A fitted model's guesses

formula; space group; case; theory; remark; result
AlAs/Ga0.75In0.25As heterojunction, pseudomorphic on GaAs(001); -; -; ML-HSE06 + SOC; this method failed a lab check; electron barrier from the first layer into the second -0.3 eV
melt-quenched amorphous germanium magnesium oxide (Ge0.84Mg0.16O1.84); -; -; ML-DFT (r2SCAN); a learned potential made the glass; formation energy -2.2 eV/atom
Pd2As on 6H-SiC(000-1); -; -; ML-DFT (r2SCAN); -; interface energy 1.0 J/m²
Zn12Hg3Ge2Te3S15; Pm, No. 6; -; ML-r²SCAN+rVV10; -; mean electron effective mass 0.25 electron masses
melt-quenched amorphous aluminum zirconium silicon oxide (Al0.82Zr0.13Si0.05O1.59); -; -; ML-r²SCAN+rVV10; a learned potential made the glass; density 3.5 g/cm³
LaCa2Mg; P42/m, No. 84; -; ML-DFT (r2SCAN); -; plasma frequency 2.0 eV
CaTi6VN8; Fm-3m, No. 225; (100) slab; ML-DFT (r2SCAN); -; work function 2.5 eV
Be2Sn2AsP3; I-4m2; Be migration by the vacancy mechanism, charge: 2, path: the easiest; ML-r²SCAN on a learned potential's paths; -; migration barrier 2.1 eV
Y4InTeSe2; P2/m, No. 10; -; ML-r²SCAN+rVV10; -; plasma frequency 3.3 eV
Sr6La3Cu3Zr3O20; Cm, No. 8; -; ML-DFT (r2SCAN); -; mean electron effective mass 1.8 electron masses
Ti2Mn3Zn9Ir2O11; Cmcm, No. 63; (130) slab; ML-RPBE; -; adsorption energy of H by RPBE -0.4 eV
In2LaSbTe4; P2/m, No. 10; -; ML-r²SCAN+rVV10; -; plasma frequency 1.1 eV
Tl2Pa3Se6; C2/m, No. 12; -; ML-r²SCAN+rVV10; -; predicted band gap 0.0 eV
KrF2(112) with a TiSe2(0001) overlayer; -; -; ML-r²SCAN+rVV10 with HSE06 band edges; this method failed a lab check; electron barrier 0.7 eV
Fe; I-43m; dilute Ru solute; ML-DFT (r2SCAN); -; heat of solution from its element 0.2 eV
ZrCuZnSe2; P3m1; -; ML-r²SCAN+U; -; bulk modulus 66 GPa
ZrRhP; Pnma, No. 62; -; ML-hybrid DFT (HSE06); -; predicted band gap 0.0 eV
film of Sn(100) on VN(110); -; -; ML-r²SCAN+rVV10; this method failed a lab check; work of separation 1.8 J/m²
CaSi/diamond(001); -; -; ML-r²SCAN with HSE06 band edges; this method failed a lab check; electron barrier 4.2 eV
CeCa(AsO4)2; P-3m1, No. 164; -; ML-r²SCAN+U; -; formation energy -2.4 eV per atom
TiSb3Pb2O9; Pmn21, No. 31; -; ML-r²SCAN+U; -; predicted band gap 1.2 eV
Rb3CeBi2Se6; C2/m, No. 12; -; ML-r²SCAN and r²SCAN+rVV10; -; static dielectric constant 20
Dy2RhSi3; P63/mmc; -; ML-DFT (r2SCAN); without LO-TO splitting; highest zone-center phonon frequency 438 cm⁻¹
Al2GaBTeSe2S; C2; -; ML-r²SCAN+rVV10; -; formation energy -0.6 eV per atom